Estimated by a model fitted to DFT

When the hexagonal AcCl$_{3}$(10$\bar{1}$0)/tetragonal Sm$_{2}$O$_{2}$Te(103) interface is calculated with surrogate r2SCAN+rVV10, the work of separation is 0.54 J/m².

When the rhombohedral Zr$_{3}$O(11$\bar{2}$3)/tetragonal Zr$_{3}$GeO$_{8}$(101) interface is calculated with surrogate r2SCAN+rVV10 (remark: this method failed a lab check: work of separation), the work of separation is 3.09 J/m².

We ran surrogate r2SCAN+rVV10 on the tetragonal TaP(101)/rhombohedral LiPb(10$\bar{1}$1) interface and found that its work of separation is 1.86 J/m².

We ran surrogate r2SCAN+rVV10 on the tetragonal MoSi$_{2}$(110)/orthorhombic perovskite NaMgF$_{3}$(010) interface (remark: this method failed a lab check: work of separation) and found that its work of separation is 0.67 J/m².

When the zinc-blende AgI(100)/cubic BaZrO$_{3}$(100) interface is calculated with surrogate r2SCAN+rVV10, the work of separation is 0.56 J/m².

When the rhombohedral PdCoO$_{2}$(01$\bar{1}$2)/trigonal Te(10$\bar{1}$0) interface is calculated with surrogate r2SCAN+rVV10 (remark: this method failed a lab check: work of separation), the work of separation is 0.8 J/m².

We ran surrogate r2SCAN+rVV10 on the orthorhombic AlO$_{2}$H(100)/orthorhombic CaBr$_{2}$(100) interface and found that its work of separation is 0.41 J/m².

When Fm-3m Ag(110) on Cmcm Sr3Sn2O7(100) is calculated with surrogate r2SCAN+rVV10 (remark: this method failed a lab check: work of separation), the work of separation is 0.73 J/m².

We ran surrogate r2SCAN+rVV10 on Fddd TiSi2(001) on P63/mmc BaAgSb(11-20) (remark: this method failed a lab check: work of separation) and found that its work of separation is 1.4 J/m².

We ran surrogate r2SCAN+rVV10 on the B32 LiGa(100)/cubic BP(100) interface (remark: this method failed a lab check: work of separation) and found that its work of separation is 2.48 J/m².

We ran surrogate r2SCAN+rVV10 on Im-3m W(100) on P63/mmc Ti3SiC2(10-12) and found that its work of separation is 5.04 J/m².

We ran surrogate r2SCAN+rVV10 on Fm-3m Cu(100) on R-3m Sb(0001) and found that its work of separation is 1.38 J/m².